Estimates for ideal, clean interfaces

tetragonal Tb<sub>2</sub>O<sub>2</sub>Te (102) on top of trigonal Ag<sub>2</sub>BaS<sub>2</sub> (0001); estimated r2SCAN+rVV10; W<sub>sep</sub> 0.82 J/m2
hexagonal NiSb (0001) on top of orthorhombic Nb<sub>3</sub>B<sub>4</sub> (001); estimated r2SCAN+rVV10; W<sub>sep</sub> 4.93 J/m2
trigonal SiTe<sub>2</sub> (0001) on top of hexagonal Hf (10-10); estimated r2SCAN+rVV10; W<sub>sep</sub> 2.82 J/m2
tetragonal MgH<sub>2</sub> (101) on top of TiO<sub>2</sub> (101) [P4<sub>2</sub>/mnm]; estimated r2SCAN+rVV10; W<sub>sep</sub> 2.19 J/m2
Fd-3m LaNi2(110) on Pnma Cd2GeAs4(001); estimated r2SCAN+rVV10 (remark: this method failed a lab check: work of separation); W<sub>sep</sub> 2 J/m2
R-3c InF3(0001) on I-42d AgGaS2(101); estimated r2SCAN+rVV10; W<sub>sep</sub> 0.41 J/m2
orthorhombic Ti<sub>6</sub>Ge<sub>5</sub> (010) on top of orthorhombic PtGe (001); estimated r2SCAN+rVV10; W<sub>sep</sub> 2.81 J/m2
Be (0001) in contact with Zr-terminated CaZrO<sub>3</sub> (010); estimated r2SCAN+rVV10 (remark: this method failed a lab check: a work of adhesion's change between two substrates); W<sub>sep</sub> 1.46 J/m2
cubic LaS (100) on top of monoclinic Bi<sub>2</sub>O<sub>3</sub> (010); estimated r2SCAN+rVV10 (remark: this method failed a lab check: work of separation); W<sub>sep</sub> 0.84 J/m2
orthorhombic YSi (001) on top of orthorhombic Cu<sub>3</sub>Sn (100); estimated r2SCAN+rVV10; W<sub>sep</sub> 1.96 J/m2
trigonal HfTe<sub>2</sub> (0001) on top of fergusonite PrNbO<sub>4</sub> (22-1); estimated r2SCAN+rVV10 (remark: this method failed a lab check: work of separation); W<sub>sep</sub> 0.42 J/m2
hexagonal NdGa<sub>2</sub> (0001) on top of hexagonal MoN (11-20); estimated r2SCAN+rVV10; W<sub>sep</sub> 3.25 J/m2
TiO<sub>2</sub> (100) [P4<sub>2</sub>/mnm] on top of rock-salt LuN (100); estimated r2SCAN+rVV10; W<sub>sep</sub> 0.97 J/m2
Fdd2 PdF4(100) on Cmc21 Si2N2O(100); estimated r2SCAN+rVV10; W<sub>sep</sub> 3.37 J/m2
rhombohedral LiPb (11-20) on top of cubic CoCr<sub>2</sub>O<sub>4</sub> (110); estimated r2SCAN+rVV10 (remark: this method failed a lab check: work of separation); W<sub>sep</sub> 1.77 J/m2
cubic Ir (100) on top of cubic Ge (111); estimated r2SCAN+rVV10 (remark: this method failed a lab check: work of separation); W<sub>sep</sub> 3.67 J/m2